Estimated by a model fitted to DFT

| compound | system | functional | pairing energy (F<sub>C</sub>[+] + Cu<sub>i</sub>[-] -> (F<sub>C</sub>–Cu<sub>i</sub>)[0], isolated defects minus complex) [eV] |
|---|---|---|---|
| 4H-silicon carbide | Cu–F defect pair (Cu<sub>i</sub>–F<sub>C</sub>) | estimated hybrid DFT (HSE06) | 2.23 |